Surrogate-model predictions

Sn(100) coating on polar orthorhombic hafnia-structured ZrO2(100) by ML-predicted r²SCAN+rVV10 (remark: this method failed a lab check: a work of adhesion's change between two substrates) → work of separation 0.48 J/m²
Pm-3m NiAl(110) on Pnma BaCu2S2(101) by ML-predicted r²SCAN+rVV10 (remark: this method failed a lab check: work of separation) → work of separation 1.34 J/m²
hexagonal ZrB2(10-11)/hexagonal NbSi2(0001) interface by ML-predicted r²SCAN+rVV10 → work of separation 3.52 J/m²
orthorhombic SrN6(001)/tetragonal InPS4(100) interface by ML-predicted r²SCAN+rVV10 → work of separation 0.22 J/m²
hexagonal Pd2Ge(10-10)/cubic Sc3InN(110) interface by ML-predicted r²SCAN+rVV10 → work of separation 2.97 J/m²
Immm RbO(011) on R-3 ZnSnF6(01-12) by ML-predicted r²SCAN+rVV10 → work of separation 0.61 J/m²
CsCl-type YbPd(110)/marcasite-type NiSb2(101) interface by ML-predicted r²SCAN+rVV10 → work of separation 1.9 J/m²
NaTl-type LiGa(110)/D03 LaMg3(110) interface by ML-predicted r²SCAN+rVV10 → work of separation 1.59 J/m²